Estimates, from a fitted model

# ML-estimated atomic volume [Å³]; ML-estimated room-temperature thermal conductivity [W/(m K)]
ScSi3Ru3: 14.5, 8.6
InSBr: 27, 1.79
Rb2PtC4N4Cl2: 21, 1.29
CuAl0.11Ga0.89O2: 11.2, 4.87
ZnFeAs2F4: 15.9, 1.95
Ag2GeTeS6: 23, 0.56
H5SnC4S2O: 13.5, 1.73
TeP (Pbca): 27, 2.94